# Output of a DFT surrogate for known or invented materials (not calculations)

## Y2Hf2O5Se2 (I4/mmm), Mg on Y's site
ML-r2SCAN with HSE06 band edges results
remark: further charges may be stable
(0/-) defect level above the top of the valence band: 0.16 eV

## orthorhombic Be2GaSbN4 (Pmn21)
ML-r2SCAN meta-GGA results
direction-averaged phonon thermal conductivity of the isotopically pure crystal at 300 K from the Boltzmann transport equation with r2SCAN: 32.2 W m⁻¹ K⁻¹